Compound & Space group & Case & Functional & Remark & Result \\
\hline
CrCoPbO4 & Fd-3m & - & ML-r2SCAN+U and HSE06 & - & static relative permittivity 19.8 \\
amorphous Ge56In18Se26 & - & - & ML-r2SCAN+rVV10 & a learned potential made the glass & energy of formation from the elements -0.09 eV per atom \\
a-GeSbTe (atomic ratio Ge:Sb:Te = 16:47:37) & - & - & ML-r2SCAN+rVV10 & a learned potential made the glass & gravimetric density 5.89 g/cm3 \\
SrCaZn2Pt2 & P-3m1 & - & ML-r²SCAN & - & enthalpy of formation -0.79 eV per atom \\
a-AgS (atomic ratio Ag:S = 47:53) & - & - & ML-r2SCAN with HSE06's shift & a learned potential made the glass; this method failed a lab check & estimated Tauc band gap 1.21 eV \\
zirconium (Zr) & Im-3m & dilute limit of Sn doping & ML-r²SCAN & - & solution energy referenced to the solute's elemental chemical potential -1.39 eV \\
SrNb5Ge2 & Immm & (121) surface plane & ML-LDA & - & electron work function 3.90 eV \\
Mg2Cd4Sn9S24 & P21 & - & ML-r2SCAN+rVV10 & - & bulk modulus K 42.4 GPa \\
VSn2 on 3C-SiC(001) & - & - & ML-r2SCAN with HSE06 band edges & this method failed a lab check & n-type SBH 0.41 eV \\
Ag2P3 & C2/m & - & ML-r²SCAN & - & mean linear CTE at 300 K 11.4 10⁻⁶/K \\
Ce3Cu7Pd4Au10 & Pc & - & ML-r²SCAN & - & estimated band gap Eg 0.00 eV \\
InAl2AsP2 & Cmc21 & P/Al site exchange, charge: 0 & ML-r2SCAN+rVV10 & - & formation energy of a pair of neighbouring anti-site defects 2.89 eV \\
petzite (Ag3AuTe2) & - & - & ML-HSE06 & - & estimated band gap Eg 0.64 eV \\
La2BiAl3O9 & P-3c1 & neutral O vacancy, O-rich & ML-r²SCAN & - & formation energy E_f 5.55 eV \\
YHfRh2 & F-43m & - & ML-r²SCAN & - & ħω_p 5.56 eV \\
Np2CuSbS5 & Ima2 & - & ML-r²SCAN & without LO-TO splitting & maximum zone-center phonon frequency (no LO-TO splitting) 337 cm⁻¹ \\
Nb6Se5O10 & P21/c & - & ML-r2SCANh & without LO-TO splitting & maximum zone-center phonon frequency (no LO-TO splitting) 823 cm⁻¹ \\
Fe2V2O7 & Fdd2 & - & ML-HSE06 & - & ε∞ 4.83 \\
V3C & R-3m & (10-11) surface & ML-r2SCAN+rVV10 & - & surface energy 3.20 J m⁻² \\
YNbPbO2F6 & Pmm2 & - & ML-PBEsol+U & - & ε∞ 3.34 \\
Ta4MoC4 & I4/m & - & ML-r²SCAN & - & bulk modulus K 290 GPa \\
diarsenic tritelluride (As2Te3) & Pnma & interstitial As & ML-HSE06 & further charges may be stable & (0/-) defect level above the top of the valence band 0.64 eV \\
BAs(110) with a BaPdS2(110) overlayer & - & - & ML-r2SCAN+rVV10 with HSE06 band edges & - & Ev(BaPdS2) - Ev(BAs) -0.22 eV \\
crystalline W3ZrN4 gate electrode on a-ZrO2 & - & - & ML-r²SCAN & a learned potential made the glass & unrelaxed work of separation 1.60 J m⁻² \\
Ti2InCo & P63/mmc & - & ML-r²SCAN & without LO-TO splitting & maximum zone-center phonon frequency (no LO-TO splitting) 280 cm⁻¹ \\
Tl3CaTh2O6 & C2/m & - & ML-HSE06 & - & estimated band gap Eg 0.09 eV \\
ZnTiO3(10−14) (ilmenite structure) with a CuZn(110) overlayer & - & - & ML-r2SCAN+rVV10 & this method failed a lab check & work of interfacial separation per unit area 0.94 J m⁻² \\
a-GaSiSbTe (atomic ratio Ga:Si:Sb:Te = 28:47:11:14) & - & - & ML-r2SCAN+D3 & a learned potential made the glass & estimated bandgap without tail states 1.44 eV \\
MgBeHg5Se7 & I-42d & temp. 300 K & ML-r2SCAN+rVV10 & - & lattice thermal conductivity κl in the absence of isotopic disorder 0.41 W m-1 K-1 \\
In5Sn3As3Se5 & I-42m & - & ML-r2SCAN+rVV10 & - & estimated band gap Eg 0.00 eV \\
Gd3Au & R-3m & - & ML-r²SCAN & - & estimated band gap Eg 0.00 eV \\
a-InSbTe (atomic ratio In:Sb:Te = 16:56:28) & - & - & ML-r2SCAN with HSE06's shift & a learned potential made the glass; this method failed a lab check & estimated Tauc band gap 0.27 eV \\